However they are worded, all statements below give machine-learned estimates of the named method's results, not calculations or measurements. Some random noise has been added.

Checked the estimated r2SCAN segregation energy per dopant atom for the Ga-on-Si substitution at the interface that Si(001) forms with Yb (fcc) (remark: an idealized interface) and got -1.1 eV.
Question: For an interstitial Cr atom held at the N2V cluster in germanium (remark: all defects neutral), what is the binding energy of the added interstitial in estimated HSE06? Answer: 3.55 eV.
When one As atom in place of a host N atom next to vanadium at an interstitial site in BN (P63/mmc) is treated with estimated HSE06, the neutral-pair binding energy (positive when the pair is more stable than its separate neutral parts) is about 0.19 eV.
Estimated HSE06 puts the neutral-state binding energy for Cl occupying one O site as a nearest neighbour of Ba substituting for Sr in SrTiO3 at 1.44 eV.
Going by estimated HSE06, the trap binding energy (last interstitial only, all species neutral, positive if trapped) for a cluster of one Te substituted next to a vacancy in germanium with the C interstitial attached should be 3.2 eV.
The entry for Li on SiGe(001) with an interstitial Fe atom at the interface (remark: an idealized interface) records the estimated r2SCAN dopant segregation energy (best interface site relative to the semiconductor interior, negative if the interface is preferred) as -1.3 eV.
We report the estimated HSE06 complex binding energy (sum of the two neutral formation energies minus that of the neutral pair) for an interstitial O atom and the Sr_Zn substitutional defect side by side in ZnS as 0.8 eV.
The estimated HSE06 number for the complex binding energy (sum of the two neutral formation energies minus that of the neutral pair) of a defect pair in SiGe with Cr at an interstitial site next to Ga at a site normally held by Si is about 1.37 eV.
Checked the estimated r2SCAN+rVV10 relaxed separation energy per unit area for Ir(111) deposited over N impurities at 1.2e15 cm⁻² on delafossite-type PtCoO2(01-12) (remark: this method has passed no lab check, and failed one on pairs that react) and got 1.1 J/m².
The pair binding energy (neutral charge states, negative if unbound) for Al on the Ge sublattice and Y at a site normally held by Si on neighbouring sites in SiGe, according to estimated HSE06, is 0.94 eV.
In estimated HSE06, the pairwise binding energy associated with a defect pair in HfO2 (Pca21) with one N atom in place of a host O atom next to one Si atom in place of a host Hf atom (remark: all defects neutral) is 0.5 eV.
When the Co(0001)/wolframite-type MgWO4(010) stack with F at a dose of 8.7e14 cm^-2 between the layers (remark: this method failed a lab check: a work of adhesion's change between two substrates) is treated with estimated r2SCAN+rVV10, the work of separation is 0.66 J/m2.
In the estimated HSE06 description of the vacancy-centred Te3AsV cluster in Si, the full dissociation energy (cost of separating the cluster into a vacancy and individual dopants, all neutral) is about 10.3 eV.
Note that the estimated HSE06 pair binding energy for W occupying one Si site and the Ni interstitial in adjacent positions in the Si (Fd-3m) lattice (remark: all defects neutral) is 2.9 eV.
Here the interface segregation energy for one Ta atom in an interstitial position placed at the Hf5Ge3-on-Si(111) interface (remark: an idealized interface) is given by estimated r2SCAN as about -3.6 eV.
Next is a layer of Ru(0001) on a substrate of rock salt-type NbC(001) with 11.4 Cl atoms per square nanometre sandwiched between them (remark: this method has passed no lab check, and failed one on pairs that react), where estimated r2SCAN+rVV10 puts the relaxed work of separation (cost per unit area of detaching the film, with the impurity on the more favourable face) at 1.15 J/m².
As for a complex of the C interstitial and the Ba-on-Ge substitution at nearest-neighbour separation in germanium, the defect-pair binding energy (all species neutral, positive for attraction) with estimated HSE06 comes out at about 1.4 eV.
[estimated HSE06] The complex binding energy (sum of the two neutral formation energies minus that of the neutral pair) for a substitutional Ni atom directly beside the Ni_Si substitutional defect in Si (Fd-3m) is 0.3 eV.
